These calculated values have been blurred a little, so none is exact

approximate HSE06 run on rutile GeO2 (P42/mnm), As on Ge's site next to Si on Ge's site finished: pair binding energy ((As_Ge–Si_Ge) (q = +1) formed from As_Ge (q = +1) + Si_Ge (q = 0), isolated defects minus complex) = -0.13 eV
approximate HSE06 run on ferroelectric orthorhombic HfO2, lanthanum atom occupying a hafnium lattice site complexed with an yttrium atom occupying a hafnium lattice site (La_Hf–Y_Hf) (remark: the host may rearrange around La_Hf–Y_Hf(+2); the host may rearrange around La_Hf–Y_Hf(+1)) finished: trap level E_t − E_v (2+/+) = 0.77 eV
approximate HSE06 run on GaAs, migration of the tin interstitial, +2 charge state finished: 3D migration energy barrier E_m = 0.82 eV
approximate r²SCAN run on Au, vacancy-mediated molybdenum diffusion on the gold sublattice finished: 3D migration energy barrier E_m = 1.41 eV
approximate HSE06 run on beta-Ga2O3, beryllium atom occupying a gallium lattice site complexed with a lithium atom occupying a gallium lattice site (Be_Ga–Li_Ga) (remark: the host may rearrange around Be_Ga–Li_Ga(+1)) finished: pair binding energy ((Be_Ga–Li_Ga) (q = +1) formed from Be_Ga (q = 0) + Li_Ga (q = +1), isolated defects minus complex) = 1.09 eV
approximate HSE06 run on AlN, calcium atom occupying an aluminum lattice site complexed with a zinc atom occupying an aluminum lattice site (Ca_Al–Zn_Al) finished: trap level E_t − E_v (-/2-) = 1.39 eV
approximate HSE06 run on 4H-SiC (P63mc), magnesium atom occupying a silicon lattice site complexed with a vacancy on the carbon sublattice (Mg_Si–V_C) finished: pair binding energy ((Mg_Si–V_C) (q = +1) formed from Mg_Si (q = -1) + V_C (q = +2), isolated defects minus complex) = 2.37 eV
approximate HSE06 run on tungstenite (WS2) (P63/mmc), nitrogen atom occupying a sulfur lattice site complexed with a vacancy on the tungsten sublattice (N_S–V_W) finished: pair binding energy ((N_S–V_W) (q = -1) formed from N_S (q = -1) + V_W (q = 0), isolated defects minus complex) = 0.42 eV
approximate HSE06 run on InGaZnO4 (P2/m), aluminum atom occupying a gallium lattice site complexed with a nitrogen atom occupying an oxygen lattice site (Al_Ga–N_O), atomically ordered alloy finished: pair binding energy (neutral defects, isolated defects minus complex) = -0.69 eV
approximate HSE06 run on α-quartz SiO2 (P3221), gallium atom occupying a silicon lattice site complexed with a hafnium atom occupying a silicon lattice site (Ga_Si–Hf_Si) (remark: Ga_Si–Hf_Si(-1) is lower with its parts further apart) finished: pair binding energy ((Ga_Si–Hf_Si) (q = -1) formed from Ga_Si (q = -1) + Hf_Si (q = 0), isolated defects minus complex) = -0.33 eV
approximate HSE06 run on beta-Si3N4 (P63/m), Si on N's site next to Ti on Si's site finished: trap level E_t − E_v (2+/+) = 1.95 eV
approximate HSE06 run on GaN, carbon atom occupying a gallium lattice site complexed with a carbon atom occupying a gallium lattice site (C_Ga–C_Ga) finished: pair binding energy ((C_Ga–C_Ga) (q = 0) formed from C_Ga (q = +1) + C_Ga (q = +1) + 2 e⁻, isolated defects minus complex) = 2.38 eV
approximate HSE06 run on zincblende Si0.5Ge0.5 (F-43m), tin atom occupying a germanium lattice site complexed with a vacancy on the silicon sublattice (Sn_Ge–V_Si), atomically ordered alloy finished: trap depth E_c − E_t (-/2-) = 0.49 eV
approximate HSE06 run on hexagonal BN, boron-on-nitrogen antisite complexed with a carbon atom occupying a nitrogen lattice site (B_N–C_N) (remark: B_N–C_N(-3) may not be converged) finished: pair binding energy ((B_N–C_N) (q = -3) formed from B_N (q = -2) + C_N (q = -1), isolated defects minus complex) = -1.74 eV
approximate HSE06 run on sapphire (Al2O3), magnesium atom occupying an aluminum lattice site complexed with a silicon atom occupying an aluminum lattice site (Mg_Al–Si_Al) finished: pair binding energy ((Mg_Al–Si_Al) (q = 0) formed from Mg_Al (q = -1) + Si_Al (q = +1), isolated defects minus complex) = 0.57 eV
approximate HSE06 run on bixbyite In2O3 (Ia-3), C on O's site next to Mg on In's site (remark: C_O–Mg_In(+3) has rearranged away from the named sites; the host may rearrange around C_O(+4)) finished: pair binding energy ((C_O–Mg_In) (q = +3) formed from C_O (q = +4) + Mg_In (q = -1), isolated defects minus complex) = 2.11 eV
approximate HSE06 run on ZrSiO4 (I41/amd), F on O's site next to a vacancy of O finished: trap level E_t − E_v (-/2-) = 5.66 eV
approximate HSE06 run on zincblende ZnS, migration of the zirconium interstitial, +2 charge state finished: 3D migration energy barrier E_m = 0.78 eV
approximate HSE06 run on baddeleyite (ZrO2), calcium atom occupying a zirconium lattice site complexed with a magnesium atom occupying a zirconium lattice site (Ca_Zr–Mg_Zr) finished: pair binding energy ((Ca_Zr–Mg_Zr) (q = -4) formed from Ca_Zr (q = -2) + Mg_Zr (q = -2), isolated defects minus complex) = -0.83 eV
approximate HSE06 run on Ge, substitutional silicon dopant complexed with a substitutional tin dopant (Si_Ge–Sn_Ge) finished: pair binding energy (E_F at the VBM, isolated defects minus complex) = -0.34 eV
approximate HSE06 run on rutile TiO2 (P42/mnm), fluorine atom occupying an oxygen lattice site complexed with a niobium atom occupying a titanium lattice site (F_O–Nb_Ti) (remark: sensitive to the host's soft mode) finished: pair binding energy (neutral defects, isolated defects minus complex) = 0.06 eV
approximate HSE06 run on cuprite Cu2O, chlorine atom occupying an oxygen lattice site complexed with a zinc atom occupying a copper lattice site (Cl_O–Zn_Cu) finished: pair binding energy ((Cl_O–Zn_Cu) (q = +1) formed from Cl_O (q = +1) + Zn_Cu (q = 0), isolated defects minus complex) = 0.06 eV
approximate HSE06 run on 2H-MoS2, nitrogen atom occupying a sulfur lattice site complexed with a phosphorus atom occupying a sulfur lattice site (N_S–P_S) (remark: N_S–P_S(-2) has its parts in two layers) finished: pair binding energy ((N_S–P_S) (q = -2) formed from N_S (q = -1) + P_S (q = -1), isolated defects minus complex) = 0.26 eV
approximate HSE06 run on Si, substitutional gold dopant complexed with a substitutional gallium dopant (Au_Si–Ga_Si) finished: pair binding energy ((Au_Si–Ga_Si) (q = 0) formed from Au_Si (q = +1) + Ga_Si (q = -1), isolated defects minus complex) = 0.86 eV